Surrogate-model predictions

At the ML-r2SCAN+rVV10 level, the orthorhombic BaAg$_{2}$(011)/trigonal Zr$_{5}$Te$_{6}$(10$\bar{1}$1) interface shows an interface separation energy of 0.82 J m-2. According to ML-r2SCAN+rVV10, the tetragonal Nb$_{4}$N$_{5}$(001)/tetragonal Mo$_{3}$B$_{2}$(100) interface has an interface separation energy of 3.07 J m-2. At the ML-r2SCAN+rVV10 level, the monoclinic TaTe$_{2}$(20$\bar{1}$)/cubic LaSn$_{3}$(100) interface shows an interface separation energy of 1.09 J m-2. At the ML-r2SCAN+rVV10 level, the tetragonal Zr$_{3}$Te(101)/hexagonal Tb(10$\bar{1}$1) interface shows an interface separation energy of 2.42 J m-2. At the ML-r2SCAN+rVV10 level, the CsCl-type NdHg(100)/hexagonal Co(0001) interface shows an interface separation energy of 3.3 J m-2. At the ML-r2SCAN+rVV10 level, the tetragonal CoSn$_{2}$(100)/cubic Ca(110) interface shows an interface separation energy of 2.18 J m-2. At the ML-r2SCAN+rVV10 level, the hexagonal Pt$_{2}$Ge(10$\bar{1}$0)/hexagonal NiAs(10$\bar{1}$0) interface shows an interface separation energy of 2.07 J m-2. According to ML-r2SCAN+rVV10, the cubic LaPd$_{3}$(111)/hexagonal K$_{3}$Sb(0001) interface (remark: this method failed a lab check: work of separation) has an interface separation energy of 1.09 J m-2. At the ML-r2SCAN+rVV10 level, Cmcm FeAl6(001) on Pm-3m ZrRu(110) shows an interface separation energy of 3.54 J m-2. At the ML-r2SCAN+rVV10 level, the α2-Ti$_{3}$Al(10$\bar{1}$0)/hcp Er(10$\bar{1}$1) interface shows an interface separation energy of 2.98 J m-2. At the ML-r2SCAN+rVV10 level, the B2 HoRh(111)/rhombohedral RbLuS$_{2}$(0001) interface (remark: this method failed a lab check: work of separation) shows an interface separation energy of 0.43 J m-2. At the ML-r2SCAN+rVV10 level, the rhombohedral NdAlO$_{3}$(10$\bar{1}$4)/cubic BeSe(110) interface shows an interface separation energy of 1.09 J m-2. According to ML-r2SCAN+rVV10, R32 Ni3Se2(10-11) on Pnma SrHfO3(010) (remark: this method failed a lab check: work of separation) has an interface separation energy of 0.97 J m-2. At the ML-r2SCAN+rVV10 level, the pyrite-type PdAs$_{2}$(100)/orthorhombic OsP$_{2}$(101) interface (remark: this method failed a lab check: work of separation) shows an interface separation energy of 2.76 J m-2. At the ML-r2SCAN+rVV10 level, the antifluorite Rh$_{2}$P(110)/cubic ScB$_{12}$(100) interface shows an interface separation energy of 3.04 J m-2. At the ML-r2SCAN+rVV10 level, the L10 MnPt(101)/tetragonal CuAl$_{2}$(211) interface shows an interface separation energy of 3.31 J m-2. At the ML-r2SCAN+rVV10 level, R-3m PtCoO2(0001) on R-3 MgTiO3(0001) (remark: this method failed a lab check: work of separation) shows an interface separation energy of 2.57 J m-2. At the ML-r2SCAN+rVV10 level, the cubic SrMg(100)/orthorhombic CaCl$_{2}$(100) interface (remark: this method failed a lab check: work of separation) shows an interface separation energy of 0.38 J m-2. According to ML-r2SCAN+rVV10, the rhombohedral NiBr$_{2}$(0001)/cubic SnTe(100) interface has an interface separation energy of 0.28 J m-2. At the ML-r2SCAN+rVV10 level, the orthorhombic ScGe(111)/orthorhombic CsO(011) interface (remark: this method failed a lab check: work of separation) shows an interface separation energy of 0.38 J m-2. According to ML-r2SCAN+rVV10, the orthorhombic Co$_{2}$Si(001)/rhombohedral AgScO$_{2}$(0001) interface (remark: this method failed a lab check: work of separation) has an interface separation energy of 2 J m-2. At the ML-r2SCAN+rVV10 level, the L12 ScRh$_{3}$(100)/pyrite-type RuSe$_{2}$(100) interface (remark: this method failed a lab check: work of separation) shows an interface separation energy of 2.65 J m-2. According to ML-r2SCAN+rVV10, cubic Ba2MgWO6 (110) grown on rhombohedral LiCoO2 (10-14) has an interface separation energy of 1.06 J m-2. According to ML-r2SCAN+rVV10, the L12 ScRh$_{3}$(110)/monoclinic Nb$_{2}$Se$_{3}$(10$\bar{1}$) interface has an interface separation energy of 1.97 J m-2.